Surrogate-model predictions for real and hypothetical materials (not first-principles results).

- ErAuGe (P6_3mc): ML-r²SCAN+rVV10 (remark: 4f levels left out) estimated band gap 0.00 eV
- Rh2Te (R-3m): ML-r²SCAN+rVV10 estimated band gap 0.00 eV
- BaPd2Ga2Al (Cmcm): ML-DFT-r2SCAN estimated band gap 0.00 eV
- Zn27Mn4CoO32 (Cmmm): ML-r²SCAN+U estimated band gap 0.62 eV
- Sc6Ti2Zn23SiGe (P4/mmm): ML-DFT-r2SCAN estimated band gap 0.00 eV
- Pt4Mo3Sn (Pmmm): ML-DFT-r2SCAN estimated band gap 0.00 eV
- NaMn8O16 (Pnna): ML-r²SCAN+U estimated band gap 0.44 eV
- CuZnO2 (C2/m): ML-DFT-r2SCAN estimated band gap 0.87 eV
- La2Rh3PtSi4 (P-4m2): ML-DFT-r2SCAN estimated band gap 0.00 eV
- Pt2PdSb (P3): ML-DFT-r2SCAN estimated band gap 0.00 eV
- B4H22Cl3NdO10 (P-1): ML-r²SCAN+rVV10 (remark: 4f levels left out) estimated band gap 6.20 eV
- Na3ScIn2S6 (C2/m): ML-r²SCAN+rVV10 estimated band gap 2.32 eV
- C10H16ClSb3O3 (P-1): ML-r²SCAN+rVV10 estimated band gap 3.35 eV
- SrNiSnGeRh2 (P3121): ML-DFT-r2SCAN estimated band gap 0.00 eV
- Ag8Cd16Al8TeS31 (Cm): ML-r²SCAN+rVV10 estimated band gap 1.50 eV
- C20H32Ag2Br6O6P2 (P-1): ML-r²SCAN+rVV10 estimated band gap 2.93 eV
- KPbSmF6 (P312): ML-DFT-r2SCAN (remark: 4f levels left out) estimated band gap 5.56 eV
- CoTiSe4 (P2_1/c): ML-DFT-r2SCAN estimated band gap 0.00 eV
- Ca3Cd2IrO3 (P4/nmm): ML-r²SCAN+rVV10 estimated band gap 0.00 eV
- Hg2SnSe2 (R-3m): ML-r²SCAN+rVV10 estimated band gap 0.00 eV
- AlYPd2In4 (Amm2): ML-DFT-r2SCAN estimated band gap 0.00 eV
- V9C (Cmmm): ML-DFT-r2SCAN estimated band gap 0.00 eV
- Y2Sc4SnS5 (Fmmm): ML-DFT-r2SCAN estimated band gap 0.00 eV
- YNiIr2B (P4/mmm): ML-DFT-r2SCAN estimated band gap 0.00 eV